{"formula": "RbSiNH4F14", "sg": "I-4, No. 82", "xc": "ML-r2SCAN+U", "modulus of rigidity (G) [GPa]": 4.04}
{"formula": "ZnK3B5O10", "sg": "P21/c, No. 14", "xc": "ML-DFT (r2SCAN)", "modulus of rigidity (G) [GPa]": 17.8}
{"formula": "In4TiY2S", "sg": "P-6m2, No. 187", "xc": "ML-DFT (r2SCAN)", "modulus of rigidity (G) [GPa]": 32.4}
{"formula": "AsGaS3", "sg": "Cm, No. 8", "xc": "ML-DFT (r2SCAN)", "modulus of rigidity (G) [GPa]": 11.2}